Machine-learning estimates, not calculations

At the ML-estimated r2SCAN level, vacancy-mediated C diffusion in Si (space group Fd-3m) (diamond-cubic, on Si's site, paired with a vacancy of Si, charge -2) shows a migration energy of 2.52 eV.
According to ML-predicted r2SCAN, substitutional Te on the O sublattice diffusing with a O vacancy in the +2 charge state in Ga2O3 (β-phase) has an activation energy for migration of 2.82 eV.